Estimates, from a fitted model

Columns: ML-estimated elastic constant c11 [GPa]; ML-estimated Vickers hardness [GPa]; ML-estimated highest optical mode frequency [cm^-1]; ML-estimated volume per atom [Å³]
K0.2Cs1.8AgBiCl6 is 43.2, 0.86, 281, 31.5
Rh2WO6 is 291, 12.0, 806, 10.73
Ag7O4 (space group P3m1, trigonal) is 97, 1.23, 528, 16.74
TaKS3 is 48.5, 1.75, 427, 23.9
LuAsS4 is 76, 2.36, 432, 23.2
HgRbKBr3 is 26.4, 0.311, 164, 36.3
Al0.01Ga0.99InAs2 is 96, 4.96, 285, 25.1
Ti1.2Ni0.8 is 220, 8.5, 331, 14.44